Machine-learning estimates, not calculations

At the ML-predicted HSE06 level, a complex of Al substituting for Ga and a Na atom occupying a Ga site in wurtzite GaN shows a binding energy with the Fermi level at the valence band's top of 0.09 eV.